Output of a DFT surrogate for real and hypothetical materials.

With ML-r²SCAN+rVV10 with HSE06 band edges, we obtain for Ag(001) on NaTaO3(001) (orthorhombic perovskite structure) an electron barrier of 0.21 eV.

With ML-r²SCAN+rVV10, we obtain for amorphous As45Ge19Te36 (remark: a learned potential made the glass) a formation energy of 0.09 eV/atom.

Calculations on NaSrCrH6 [F-43m] (at 300 K) with ML-DFT (r2SCAN) yield an isotopically pure lattice thermal conductivity of 6.9 W/(m K).

Calculations on RbMg(CO3)F [P-62m, #189] with ML-hybrid DFT (HSE06) yield an electronic permittivity of 2.25.

With ML-r²SCAN+rVV10, we obtain for the AuIn2(111)–ML PdS2 interface a unrelaxed work of separation of 0.52 J/m².

Calculations on SrSn5Se6 [C2/m, #12] with ML-DFT (r2SCAN) yield a formation energy of -0.74 eV per atom.

Calculations on amorphous Al51Zr40Ta9 oxide with ML-r²SCAN with HSE06's shift (remark: a learned potential made the glass; this method failed a lab check) yield a predicted Tauc gap of 5.18 eV.

Calculations on In0.1875Ga0.8125As0.75P0.25/In0.625Al0.125Ga0.25As0.5P0.5 (substrate: MgS(001)) with ML-HSE06 + spin-orbit coupling (remark: this method failed a lab check) yield an electron barrier from the first layer into the second of -0.05 eV.

With ML-r²SCAN+rVV10 with HSE06 band edges, we obtain for V on Li's site in AgLiCdSnSe4 [I-4] (remark: further charges may be stable) a transition level above valence band (+1/0) of 1.49 eV.

With ML-DD-r²SCANH with spin-orbit coupling, we obtain for CaGa2O4 [C2, #5] a predicted band gap of 6.34 eV.

With an ML model of a learned potential, we obtain for S-Se-Ga glass (30 at.% Se and 21 at.% Ga, balance S) a density of 3.32 g/cm³.

Calculations on MnCoAl2 [P4/mmm, #123] with ML-DFT (r2SCAN) yield a predicted band gap of 0.00 eV.